# Approximate values from a learned model for possibly hypothetical materials (not calculations)

According to an ML model of a learned potential, glassy Si–As–S (11 at.% Si, 28 at.% As and 61 at.% S) has a mass density of 2.50 g/cm^3.
According to an ML model of a learned potential, amorphous Sb21Se67Te12 has a mass density of 5.02 g/cm^3.
According to an ML model of a learned potential, glassy Ga–Ge–Te (56 at.% Ga, 16 at.% Ge and 28 at.% Te) has a mass density of 5.04 g/cm^3.
According to an ML model of a learned potential, amorphous As34Ga7Si5Te54 has a mass density of 5.14 g/cm^3.
At the ML model of a learned potential level, glassy silicon strontium oxide (Sr/(Si+Sr) = 0.24) shows a mass density of 2.80 g/cm^3.
According to an ML model of a learned potential, amorphous Si42Sr40Al18 oxide has a mass density of 3.38 g/cm^3.
At the ML model of a learned potential level, glassy As–Sb–Se (31 at.% As, 12 at.% Sb and 57 at.% Se) shows a mass density of 4.51 g/cm^3.
According to an ML model of a learned potential, glassy Ga–Al–Sb–Se (17 at.% Ga, 5 at.% Al, 38 at.% Sb and 40 at.% Se) has a mass density of 5.25 g/cm^3.
At the ML model of a learned potential level, glassy Sb–Te–Se–S (12 at.% Sb, 71 at.% Te, 12 at.% Se and 5 at.% S) shows a mass density of 5.65 g/cm^3.
At the ML model of a learned potential level, glassy Ge–Si–As–Te–Se (31 at.% Ge, 14 at.% Si, 8 at.% As, 32 at.% Te and 15 at.% Se) shows a mass density of 4.65 g/cm^3.
According to an ML model of a learned potential, glassy Ge–Te (65 at.% Ge and 35 at.% Te) has a mass density of 5.18 g/cm^3.
At the ML model of a learned potential level, amorphous Sb67Mg21Ti12 oxide shows a mass density of 4.31 g/cm^3.
At the ML model of a learned potential level, amorphous Mg53Si26Al21 oxide shows a mass density of 2.77 g/cm^3.
At the ML model of a learned potential level, amorphous Si65Ta35 oxynitride with 18% N shows a mass density of 4.17 g/cm^3.
At the ML model of a learned potential level, glassy Si–As–Sb–Se (9 at.% Si, 11 at.% As, 18 at.% Sb and 62 at.% Se) shows a mass density of 4.36 g/cm^3.
At the ML model of a learned potential level, glassy Ga–Ge–S (14 at.% Ga, 14 at.% Ge and 72 at.% S) shows a mass density of 2.59 g/cm^3.
According to an ML model of a learned potential, glassy LaSiAlOx (La:Si:Al = 55:34:11) has a mass density of 4.84 g/cm^3.
According to an ML model of a learned potential, a-SiO2-TiO2 (37 mol% TiO2, balance SiO2) has a mass density of 2.67 g/cm^3.
According to an ML model of a learned potential, amorphous As16Ge11S4Se69 has a mass density of 4.00 g/cm^3.
At the ML model of a learned potential level, glassy Ga–Ge–Si–Se (8 at.% Ga, 32 at.% Ge, 6 at.% Si and 54 at.% Se) shows a mass density of 4.46 g/cm^3.
According to an ML model of a learned potential, glassy Ge–As–Se–S (59 at.% Ge, 6 at.% As, 13 at.% Se and 22 at.% S) has a mass density of 4.30 g/cm^3.
According to an ML model of a learned potential, glassy AlLaSiTiOx (Al:La:Si:Ti = 44:39:11:6) has a mass density of 4.42 g/cm^3.
At the ML model of a learned potential level, glassy Ge–Te–Se (11 at.% Ge, 9 at.% Te and 80 at.% Se) shows a mass density of 4.23 g/cm^3.
According to an ML model of a learned potential, glassy silicon scandium oxide (Sc/(Si+Sc) = 0.19) has a mass density of 2.38 g/cm^3.